Surrogate-model predictions

cubic TiRu(110) on an orthorhombic SrCaGe(100) substrate was studied in ML-predicted r²SCAN+rVV10 (remark: this method failed a lab check: work of separation), where its separation work equals 1.5 J/m^2.

cubic RuAl(111) on a rhombohedral BiI3(01-12) substrate was studied in ML-predicted r²SCAN+rVV10 (remark: this method failed a lab check: work of separation), where its separation work equals 2.3 J/m^2.

orthorhombic Cu3Sn(100) on a cotunnite-type BaH2(100) substrate was studied in ML-predicted r²SCAN+rVV10 (remark: this method failed a lab check: work of separation), where its separation work equals 1.2 J/m^2.

Within ML-predicted r²SCAN+rVV10, P63/mmc Ho(0001) on P6222 TaGe2(0001) is found to have a separation work of 3.2 J/m^2.

Within ML-predicted r²SCAN+rVV10, cubic TiIr3(110) on a cubic RbF(100) substrate (remark: this method failed a lab check: work of separation) is found to have a separation work of 0.6 J/m^2.

Within ML-predicted r²SCAN+rVV10, hexagonal V2AlC(0001) on an orthorhombic Y3TaO7(110) substrate (remark: this method failed a lab check: work of separation) is found to have a separation work of 2.6 J/m^2.

Within ML-predicted r²SCAN+rVV10, Pmmn Cu3Al(100) on C2/m TaSb2(001) is found to have a separation work of 2.8 J/m^2.

hexagonal Ti3Se4(11-20) on a hexagonal InN(10-10) substrate was studied in ML-predicted r²SCAN+rVV10 (remark: this method failed a lab check: work of separation), where its separation work equals 0.9 J/m^2.

cubic LaSn3(100) on a tetragonal CoPt(001) substrate was studied in ML-predicted r²SCAN+rVV10, where its separation work equals 3.2 J/m^2.

Within ML-predicted r²SCAN+rVV10, cubic CoGa(110) on a cubic Si(100) substrate (remark: this method failed a lab check: work of separation) is found to have a separation work of 2.9 J/m^2.

Within ML-predicted r²SCAN+rVV10, C2/m NbTe2(20-1) on P6/mmm NdGa2(0001) is found to have a separation work of 1.7 J/m^2.

rhombohedral AlF3(10-14) on an orthorhombic BiInO3(010) substrate was studied in ML-predicted r²SCAN+rVV10, where its separation work equals 1.1 J/m^2.

Within ML-predicted r²SCAN+rVV10, tetragonal Cr5B3(001) on a rhombohedral NaTmS2(10-14) substrate (remark: this method failed a lab check: work of separation) is found to have a separation work of 2.4 J/m^2.

Within ML-predicted r²SCAN+rVV10, cubic HoTe(100) on a hexagonal Re(0001) substrate is found to have a separation work of 2.3 J/m^2.

Within ML-predicted r²SCAN+rVV10, hexagonal C(0001) on a SiO2(100) [P43212] substrate (remark: this method failed a lab check: work of separation) is found to have a separation work of 0.4 J/m^2.

Within ML-predicted r²SCAN+rVV10, cubic YZn(100) on a tetragonal BaMoO4(001) substrate (remark: this method failed a lab check: work of separation) is found to have a separation work of 1.7 J/m^2.